Ce2AlMg [P6_3/mmc, hexagonal] was studied in ML-r2SCAN, where its elastic constant (C33) equals 81 GPa.